Formula & Theory & Remark & Result \\
\hline
PbGe₀.₂₅Zr₀.₇₅O₃/Pb₀.₅Ba₀.₅TiO₃ on a (001) SrZr₀.₂₅Sn₀.₇₅O₃ substrate & an ML model of a dielectric-dependent hybrid + spin-orbit coupling & this method failed a lab check & valence band step from Ba₀.₅Pb₀.₅TiO₃ to PbZr₀.₇₅Ge₀.₂₅O₃ 0.0 eV \\
β-Ga₁.₂₅Al₀.₇₅O₃/β-Al₀.₂₅In₀.₂₅Ga₁.₅O₃ on a (2̄01) β-Al₀.₅In₀.₂₅Ga₁.₂₅O₃ substrate & an ML model of a dielectric-dependent hybrid + spin-orbit coupling & this method failed a lab check & valence band step from β-Al₀.₂₅In₀.₂₅Ga₁.₅O₃ to β-Al₀.₇₅Ga₁.₂₅O₃ -0.2 eV \\